These notes report only estimates from a machine-learned model of what the named methods would give, not calculations or measurements. Some random noise has been added.

Density functional theory with surrogate r²SCAN+rVV10 puts the interfacial work of separation for the Au (111)/Mo-terminated A15-structured Mo3Si (001) stack with oxygen at 0.80 monolayer coverage between the layers (remark: this method has passed no lab check, and failed one on pairs that react) at 0.7 J/m².
[surrogate HSE06] The binding energy (neutral pair relative to its separate neutral parts, positive if bound) for an extra fluorine atom on the monolayer with iron occupying one Mo site as its nearest neighbour in MoSe2 monolayer is about 1.6 eV.
For the pair binding energy for neutral pair from neutral constituents (energy cost of separating the pair) of a tungsten dopant on a titanium site neighboring a palladium dopant on a titanium site (W_Ti–Pd_Ti) in tetragonal strontium titanate, surrogate HSE06 yields 1.72 eV.
If you need the binding energy (positive if they attract) (between neutral defects) for a substitutional fluorine impurity at the oxygen site neighboring a substitutional sodium impurity at the silicon site in zircon-type ZrSiO$_4$, surrogate HSE06 gives 6.0 eV.
